NaNb0.75Sb0.25O3/Y0.5Bi0.5ScO3 heterojunction on KTaO3(001) by an ML model of a dielectric-dependent hybrid+SOC (remark: this method failed a lab check) => conduction band offset (Y0.5Bi0.5ScO3 relative to NaNb0.75Sb0.25O3) 1.72 eV
a-Al2O3/crystalline Mo3AlC4 interface by ML-r2SCAN meta-GGA (remark: a learned potential made the glass; this method failed a lab check) => effective metal work function 3.92 eV
(201)-oriented Bi1 S4 Sr2 surface (Pbam) by ML-RPBE => *OH adsorption energy ΔE from RPBE 0.34 eV
a-ZnO–Bi2O3–HfO2 (62.8 mol% ZnO, 28.2 mol% Bi2O3, 9 mol% HfO2) by ML-r2SCAN+rVV10 (remark: a learned potential made the glass) => elastic modulus 60 GPa
VS3 (P21/m), (001) surface by ML-r2SCAN+rVV10 => ionization potential 5.20 eV
(10-13)-oriented C3 N1 Ta4 surface (P63/mmc) by ML-r2SCAN meta-GGA => electron work function 3.94 eV
Ag4 S4 Si1 (Pa-3), neutral Ag vacancy (V_Ag), Ag-rich conditions by ML-r2SCAN meta-GGA => energy of formation 0.61 eV
Cu1 Lu1 Sb1 (F-43m) by ML-r2SCAN meta-GGA => estimated VBM–CBM gap 0.00 eV
I4/m Ba2CaWO6(112) on Amm2 BaTiO3(010) by ML-r2SCAN+rVV10 with HSE06 band edges => valence band offset (Ba2CaWO6 relative to BaTiO3) -0.32 eV
Mg3(BO3)P (P63/mmc), (10-10) surface by ML-r2SCAN+rVV10 => ionization potential 4.29 eV
rhombohedral CdCl2(0001) contacted by cubic LuRh2(100) by ML-r2SCAN+rVV10 with HSE06 band edges (remark: this method failed a lab check) => Schottky barrier height for electrons 0.36 eV
Ge/Si0.84375Ge0.15625 on GaAs(001) by ML-HSE06+SOC (remark: this method failed a lab check) => conduction band offset (Si0.84375Ge0.15625 relative to Ge) -0.59 eV